Estimates, from a fitted model

ML-estimated elastic constant c12 [GPa]
MgSiF6 (R-3) | 10
SmIr2P2C (I4/mmm, no. 139) | 150
Fe0.3Sc0.7 | 51
Ru0.23Ni0.77 | 180
CdZn2 (P6_3/mmc, no. 194) | 42
ZnMn0.97Mg0.03O3 | 140
CaTl4Sn2Cl14 | 12
CoGa9MnSc15 | 46